Surrogate-model predictions

1. ScPd3(110) on a ThRh3(100) substrate: ML-r2SCAN+rVV10 W_sep 4.18 J/m²
2. P63/mmc PtSb(10-10) on I41/a SrZnF4(001): ML-r2SCAN+rVV10 (remark: this method failed a lab check: work of separation) W_sep 0.25 J/m²
3. Tc(0001) on a Ca(100) substrate: ML-r2SCAN+rVV10 W_sep 2.27 J/m²
4. Cu(111) on a NaI(100) substrate: ML-r2SCAN+rVV10 (remark: this method failed a lab check: work of separation) W_sep 0.46 J/m²
5. TiC(100) on a NiAs(10-10) substrate: ML-r2SCAN+rVV10 W_sep 1.58 J/m²
6. I4/m Nb5Se4(110) on Fm-3m Na2Te(110): ML-r2SCAN+rVV10 (remark: this method failed a lab check: work of separation) W_sep 0.67 J/m²
7. TiTe2(0001) on a K2PdCl6(111) substrate: ML-r2SCAN+rVV10 (remark: this method failed a lab check: work of separation) W_sep 0.23 J/m²
8. P6/mmm HfB2(0001) on P63/mmc SrCuAs(0001): ML-r2SCAN+rVV10 (remark: this method failed a lab check: work of separation) W_sep 1.46 J/m²
9. Fm-3m Ca(100) on C2/m TiO(20-1): ML-r2SCAN+rVV10 W_sep 1.57 J/m²
10. MoP(0001) on a Bi2GeTe4(0001) substrate: ML-r2SCAN+rVV10 (remark: this method failed a lab check: work of separation) W_sep 2.74 J/m²
11. PtCoO2(0001) on a Zr(10-11) substrate: ML-r2SCAN+rVV10 W_sep 7 J/m²
12. Pm-3m Ti3AlN(110) on R-3m CuFeO2(01-12): ML-r2SCAN+rVV10 (remark: this method failed a lab check: work of separation) W_sep 3.02 J/m²
13. TaMoN(001) on a V8N(100) substrate: ML-r2SCAN+rVV10 W_sep 3.53 J/m²
14. perovskite CaSnO3(010) on an InGaP2(112) [zincblende (110)] substrate: ML-r2SCAN+rVV10 W_sep 1.03 J/m²
15. MgAg(100) on an AlN(11-20) substrate: ML-r2SCAN+rVV10 (remark: this method failed a lab check: work of separation) W_sep 1.67 J/m²
16. bcc W(111) on a TlInS2(10-12) substrate: ML-r2SCAN+rVV10 (remark: this method failed a lab check: work of separation) W_sep 2.45 J/m²
17. P4/mbm Nb3B2(110) on Fm-3m CoSi2(110): ML-r2SCAN+rVV10 W_sep 4.83 J/m²
18. hexagonal C(0001) on a RbLaO2(0001) substrate: ML-r2SCAN+rVV10 (remark: this method failed a lab check: work of separation) W_sep 0.24 J/m²
19. CoSi2(111) on a BiO2(111) substrate: ML-r2SCAN+rVV10 (remark: this method failed a lab check: work of separation) W_sep 4.02 J/m²
20. Mo(110)/B-terminated AlB2(0001): ML-r2SCAN+rVV10 (remark: this method has passed no lab check, and failed one on pairs that react) W_sep 5.01 J/m²
21. MgAg(100) on a BaAg5(11-21) substrate: ML-r2SCAN+rVV10 W_sep 1.8 J/m²
22. ErAs(100) on a CaO(100) substrate: ML-r2SCAN+rVV10 (remark: this method failed a lab check: work of separation) W_sep 0.59 J/m²
23. TiSi(001) on a Rb2TeCl6(111) substrate: ML-r2SCAN+rVV10 (remark: this method failed a lab check: work of separation) W_sep 0.93 J/m²
24. CaCd2P2(0001) on a hexagonal GaN(0001)B substrate: ML-r2SCAN+rVV10 W_sep 1.67 J/m²